Surrogate-model predictions

formula  functional  remark  work of separation [J/m²]
NbN(10-10) [P-6m2]/FeSe2(010) [Pnnm] junction  estimated r2SCAN+rVV10  this method failed a lab check: work of separation  0.48
Sc3InN(100) [Pm-3m]/SnO2(100) [P42/mnm] junction  estimated r2SCAN+rVV10  this method failed a lab check: work of separation  4.8
SnSe(100) [Pnma]/RbYS2(0001) [R-3m] junction  estimated r2SCAN+rVV10  -  0.22
HfSiS(001) [P4/nmm]/MgTiO3(10-14) [R-3] junction  estimated r2SCAN+rVV10  this method failed a lab check: work of separation  0.39
Fm-3m BaSe(100) on Ia-3 Lu2O3(100)  estimated r2SCAN+rVV10  -  1.09
P63/mcm Hf5Si3(10-10) on Ia-3 Y2O3(110)  estimated r2SCAN+rVV10  this method failed a lab check: work of separation  2.1
P6/mmm YB2(11-20) on P-6m2 TaN(10-10)  estimated r2SCAN+rVV10  -  2.15
ZnSe(110) [F-43m]/MoS2(0001) [P63/mmc] junction  estimated r2SCAN+rVV10  -  0.25
PbSe(100) [Fm-3m]/Ag2SiO3(001) [P212121] junction  estimated r2SCAN+rVV10  -  1.21
NbTe2(10-1) [C2/m]/Nb3Sn(100) [Pm-3n] junction  estimated r2SCAN+rVV10  -  1.79
Fd-3m C(100) on Ibam SiS2(010)  estimated r2SCAN+rVV10  -  1.51
P-3m1 TiTe2(0001) on Pm-3m LaPd3(111)  estimated r2SCAN+rVV10  -  1.33
CaSe(100) [Fm-3m]/MgSe2(100) [Pa-3] junction  estimated r2SCAN+rVV10  -  0.37
LiPd(0001) [P-6m2]/Ta3AlC2(0001) [P63/mmc] junction  estimated r2SCAN+rVV10  -  4.1
PdSi(111) (MnP type) covered by Pb(111)  estimated r2SCAN+rVV10  this method has passed no lab check, and failed one on pairs that react  1.38
DyH2(111) [Fm-3m]/Ac2O3(01-11) [P-3m1] junction  estimated r2SCAN+rVV10  this method failed a lab check: work of separation  0.91
ScRh3(110) [Pm-3m]/CaZnF4(101) [I41/a] junction  estimated r2SCAN+rVV10  this method failed a lab check: work of separation  1.87
HfC(110) (rock salt type) covered by Cu(111)  estimated r2SCAN+rVV10  this method has passed no lab check, and failed one on pairs that react  3.62
Ni2Si(101) [Pnma]/RbNdSe2(0001) [R-3m] junction  estimated r2SCAN+rVV10  this method failed a lab check: work of separation  0.5
Pnma PtSi(011) on P4/nmm LaOF(101)  estimated r2SCAN+rVV10  this method failed a lab check: work of separation  1.21
Ni3Se2(01-12) [R32]/CoGa(110) [Pm-3m] junction  estimated r2SCAN+rVV10  -  1.61
Ti2AlN(0001) [P63/mmc]/Zr3Al3C5(0001) [P63/mmc] junction  estimated r2SCAN+rVV10  -  3.7
Er(10-10) [P63/mmc]/MgB2(10-10) [P6/mmm] junction  estimated r2SCAN+rVV10  -  4.26
P4/mmm PdHg(110) on P6/mmm NbAu2(10-10)  estimated r2SCAN+rVV10  -  3.55
Sr3BiN(110) [Pm-3m]/RbPrSe2(10-14) [R-3m] junction  estimated r2SCAN+rVV10  -  0.68
Fm-3m Co2MnSi(211) on P63/mmc TaS2(0001)  estimated r2SCAN+rVV10  -  1.61
SrMg(110) [Pm-3m]/LaMg3(110) [Fm-3m] junction  estimated r2SCAN+rVV10  -  1.29
Pb(111) [Fm-3m]/CoGe(001) [C2/m] junction  estimated r2SCAN+rVV10  -  2.27
InBi(001) [P4/nmm]/LiTa3O8(010) [C2/c] junction  estimated r2SCAN+rVV10  this method failed a lab check: work of separation  0.46
Li(110) [Im-3m]/BaF2(110) [Fm-3m] junction  estimated r2SCAN+rVV10  this method failed a lab check: work of separation  0.66
WTe2(001) [Pmn21]/Ba4Ta2O9(0001) [P63/m] junction  estimated r2SCAN+rVV10  this method failed a lab check: work of separation  0.35
TaP(001) [I41md]/GaAs(110) [F-43m] junction  estimated r2SCAN+rVV10  this method failed a lab check: work of separation  2.99